These calculated values have been blurred a little, so none is exact

approximate HSE06 predicts that a nearest-neighbor v_O–F_O pair in rutile (TiO₂) (remark: sensitive to the host's soft mode) has a pairing energy (Fermi level at the host's own trapped electron's level, energy cost of separating the pair) of -0.21 eV.
approximate HSE06 predicts that a nearest-neighbor v_O–C_O pair in m-HfO₂ (remark: C_O–v_O(+8) may not be converged; the host may rearrange around C_O(+6); C_O(+6) may not be converged) has a pairing energy ((C_O–v_O)•••••••• from C_O•••••• + v_O••, energy cost of separating the pair) of -2.5 eV.
approximate HSE06 predicts that a nearest-neighbor C_Si–Bi_Si pair in Si has a pairing energy ((Bi_Si–C_Si)′ from Bi_Si× + C_Si× + e⁻, energy cost of separating the pair) of 0.37 eV.
approximate HSE06 gives a nearest-neighbor Mg_Ga–Cd_Ga pair in GaN a pairing energy ((Cd_Ga–Mg_Ga)× from Cd_Ga× + Mg_Ga×, energy cost of separating the pair) of 0.63 eV.